As₂TiSe₄ in #12 by ML-DFT (r2SCAN) => estimated band gap 0.23 eV
Tb₂Fe₁₇Pd₂ in #12 by ML-DFT (r2SCAN) => formation energy -0.04 eV per atom
Sc2CoNiMo2O11 in C2/c by ML-GW (G0W0 from HSE06) => estimated band gap 2.66 eV
In₀.₅₆₂₅Al₀.₄₃₇₅As₀.₇₅Sb₀.₂₅/In₀.₂₅Al₀.₇₅As₀.₁₈₇₅Sb₀.₈₁₂₅ heterojunction (substrate: Al₀.₄₃₇₅Ga₀.₅₆₂₅Sb(001)) by ML-HSE06+SOC (remark: this method failed a lab check) => hole barrier from the first layer into the second -0.15 eV
orthorhombic Ag₂SO₄(001)/rhombohedral LaAlO₃(011̄2) junction, coincidence cell 3 by ML-r2SCAN+rVV10 with HSE06 band edges => valence offset (film less substrate) -0.36 eV
LiScSn in F-43m, (311) surface by ML-DFT (r2SCAN) => surface energy 1.02 J/m²
Na₂Al₄GaN₁₁ in #9, N_Al + Al_N antisite pair, charge: 0 by ML-DFT (r2SCAN) => energy to exchange two nearby atoms 6.02 eV
Ba₂SiTe₄ in #174, carriers: holes by ML-HSE06 with spin-orbit coupling where it matters, averaged at 300 K, over all directions => mean hole mass in HSE06 0.66 mₑ
SnSeS in #14 by ML-DFT (r2SCAN) => electronic permittivity by r2SCAN 5.81
InₓGa₁₋ₓP (x = 0.9375)/In₀.₈₇₅Ga₀.₁₂₅As₀.₁₂₅P₀.₈₇₅ heterojunction (substrate: In₀.₃₇₅Al₀.₆₂₅As(001)) by ML-HSE06+SOC (remark: this method failed a lab check) => electron barrier from the first layer into the second -0.04 eV
NaZr2NbC2O2 in R-3m, (0001) surface by ML-DFT (r2SCAN) => work function 2.42 eV
MnSbTe₂I in #12, at T = 300 K by ML-r2SCAN+rVV10 => isotopically pure lattice thermal conductivity 1.05 W/(m K)
CaGeF6 in R-3 by ML-hybrid DFT (HSE06) => estimated band gap 9.08 eV
V₂AlC contact on Si(111), with B segregation by ML-DFT (r2SCAN) => interface energy 0.44 J/m²
IrSi₂Ga (211) in #225 by ML-DFT (r2SCAN) => work function 4.61 eV
LaZnO₂ (101) in #123 by ML-RPBE => adsorption energy of C by RPBE 3.61 eV
Ta2Co on c-BN(110) by ML-r2SCAN with HSE06 band edges (remark: this method failed a lab check) => electron barrier 3.04 eV
CsKSnO₃ in #63 by ML-DFT (r2SCAN) => mean electron effective mass 0.41 electron masses
Rb₃ScP₂ in #72 by ML-r2SCAN+rVV10 => estimated band gap 1.16 eV
aluminum in #191, gold dissolved at low concentration by ML-DFT (r2SCAN) => heat of solution from its element -0.40 eV
Zn₄InAlO₇ in #194, neutral Al vacancy (VAl), Al-rich limit by ML-DFT (r2SCAN) => formation energy 11.95 eV
ZnSe/AlₓGa₁₋ₓAs (x = 0.6875) heterojunction (substrate: GaAs(110)) by ML-HSE06+SOC (remark: this method failed a lab check) => electron barrier from the first layer into the second 0.30 eV
Nb₂₀Ir₃Ga₇ in #6 by ML-DFT (r2SCAN) => shear modulus 85 GPa
cubic BAs(110)/rhombohedral RbLaO₂(0001) junction, coincidence cell 2 by ML-r2SCAN+rVV10 with HSE06 band edges => valence offset (film less substrate) -0.05 eV